Calculated results with some random noise added

Formula; Space group; System; Theory; Remark; Result
polar orthorhombic HfO2; -; complex of Sr on the Hf site and a H_i interstitial; approximate HSE06; "the host may rearrange around Sr_Hf–H_i(+2); the host may rearrange around Sr_Hf–H_i(+1)"; thermodynamic +2/+1 level above the valence band 0.3 eV
c-Si; -; vacant Si site; approximate HSE06; -; energy of the 0/-1 transition above the valence band top 0.31 eV
theta-Al2O3; C2/m; Mg substituting for Al with Mg at a site normally held by Al as its nearest neighbour; approximate HSE06; -; thermodynamic +1/0 level above the valence band 0.2 eV
4H-SiC; -; N substituting for C paired with substitutional S on the C sublattice; approximate HSE06; at or just beyond a band edge in HSE06; 0/-1 thermodynamic level (from VBM) 3.22 eV
HfZrO4; Pc; oxygen vacancy beside scandium on the hafnium site, an ordered alloy; approximate HSE06; -; transition level for -2/-3 relative to the VBM 5.23 eV